crystal	space group	functional	reflectance (λ = 633 nm) [%]
orthorhombic Ga₃AgY₄	Amm2	ML-DFT (r2SCAN)	52.1
monoclinic SnAg₄GaAl₉	Cm	ML-DFT (r2SCAN)	78.2
orthorhombic Ga₅IrZr₆	Cmmm	ML-DFT (r2SCAN)	56.7
orthorhombic Al₂CuIr₂CoGa₂	Imm2	ML-DFT (r2SCAN)	53.2
monoclinic Zn₂GeN₂	P2₁	ML-DFT (r2SCAN)	24.0
PdRu4Si3	P4/mmm	ML-DFT (r2SCAN)	51.2
PtIn4	R-3m	ML-DFT (r2SCAN)	68.5
rhombohedral ordered ScHf₀.₂₅Zr₀.₇₅N₂	R3̄m	ML-DFT (r2SCAN)	86.1
orthorhombic Ag₂CuTi	Pmmn	ML-DFT (r2SCAN)	55.6
Mg2Al3Sn	R-3m	ML-DFT (r2SCAN)	79.4
tetragonal AuIrLuDy	P4/mbm	ML-DFT (r2SCAN)	53.7
tetragonal Al₅S₄	I4/m	ML-DFT (r2SCAN)	37.2
tetragonal Co₂LaB₂C	I4/mmm	ML-DFT (r2SCAN)	55.9
SrY10CuAg4Au4	C2	ML-DFT (r2SCAN)	54.9
Fe6ZnGa2	Fmmm	ML-DFT (r2SCAN)	56.8
cubic ZnCa₃La	Pm3̄m	ML-DFT (r2SCAN)	63.4
monoclinic Nb₂₁Ti₃₂As₇O₄	P2₁/c	ML-DFT (r2SCAN)	57.1
rhombohedral Rh₃RuAl₄Hf₅La	R3̄m	ML-DFT (r2SCAN)	51.2
cubic SrNiZrSc	F4̄3m	ML-DFT (r2SCAN)	51.7
Ta3CSn	Cmcm	ML-DFT (r2SCAN)	53.1
orthorhombic Ir₆Rh₅Co	Immm	ML-DFT (r2SCAN)	78.7
tetragonal In₁₁CuLa₃	P4/mmm	ML-DFT (r2SCAN)	73.9
tetragonal Bi₂La₄N	I4/mmm	ML-r²SCAN+rVV10	31.0
AlCrO2	R-3m	ML-DFT (r2SCAN)	40.5
orthorhombic Al₅Au₂Sr	Immm	ML-DFT (r2SCAN)	56.8
tetragonal Ga₂ZnAgCa	I4̄m2	ML-DFT (r2SCAN)	58.6
MgW6Cu	Fm-3m	ML-DFT (r2SCAN)	60.2
monoclinic Sc₃SrAs₃	P2₁/m	ML-DFT (r2SCAN)	30.7
cubic Fe₅Pa	F4̄3m	ML-DFT (r2SCAN)	60.7
orthorhombic AuAgMg	Imm2	ML-DFT (r2SCAN)	86.6
orthorhombic CuPdIn	Imma	ML-DFT (r2SCAN)	65.0
tetragonal In₅AuZr	P4/mmm	ML-DFT (r2SCAN)	62.7